Surrogate-model predictions

| Formula | Functional | Ideal work of separation (W_sep) [J/m²] |
|---|---|---|
| film of NaBiO3(0001) on SnSb2Te4(0001) | ML-predicted r²SCAN+rVV10 | 0.3 |